Learned estimates of DFT results for materials that may not exist (not calculations).

La2Ga2Tl [C2/m] / ML-r²SCAN / R(450 nm): 50.5 %
La2Ni3CuS4 [P4/mmm] / ML-r²SCAN / R(450 nm): 34.4 %
Mg2Y5Ga [Cmcm] / ML-r²SCAN / R(450 nm): 52.4 %
La2Au4GaSi3 [P-4m2] / ML-r²SCAN / R(450 nm): 51.8 %
Al₃InGe₃ [R-3] / ML-r²SCAN / R(450 nm): 61.9 %
Al₄CuPd₃Y₂ [Cm] / ML-r²SCAN / R(450 nm): 43.8 %
ZrHf2Os3 [P4/mmm] / ML-r²SCAN / R(450 nm): 47.9 %
U8VMo2Tc [Pmmm] / ML-r²SCAN / R(450 nm): 63.6 %
Ir₉Tc₄Zn₂Sc₂Sr [I4mm] / ML-r²SCAN / R(450 nm): 59.0 %
Co₆Ga₂Mn₈Ca₃Ge₁₁ [P-4] / ML-r²SCAN / R(450 nm): 46.7 %
Ir₂NiFeB [P4/mmm] / ML-r²SCAN / R(450 nm): 56.5 %
Bi₄PtNi₃ [P2/m] / ML-r²SCAN / R(450 nm): 55.6 %
Y₂Cu₄Si₃Rh [Amm2] / ML-r²SCAN / R(450 nm): 43.2 %
Pt₃Pd₁₂Co [P4/mmm] / ML-r²SCAN / R(450 nm): 67.1 %
Ti₅Ta [C2/m] / ML-r²SCAN / R(450 nm): 52.6 %
RuIrBi₄Hf₁₀ [P6₃/mmc] / ML-r²SCAN / R(450 nm): 48.4 %
Cu2NiMnS4 [I-42m] / ML-r²SCAN / R(450 nm): 31.6 %
SrMgZn17 [R3m] / ML-r²SCAN / R(450 nm): 78.1 %
YPt5Ga7 [Imm2] / ML-r²SCAN / R(450 nm): 49.2 %
Ga₃PdMg₄ [P4/mmm] / ML-r²SCAN / R(450 nm): 68.5 %
Y₂CaSe [Cmcm] / ML-r²SCAN / R(450 nm): 38.3 %
InPa₆Sc₆NaS₁₀ [C2/m] / ML-r²SCAN / R(450 nm): 40.8 %
Ta6WMn5 [Immm] / ML-r²SCAN / R(450 nm): 59.6 %
Mg8PdGa2 [C2/m] / ML-r²SCAN / R(450 nm): 75.5 %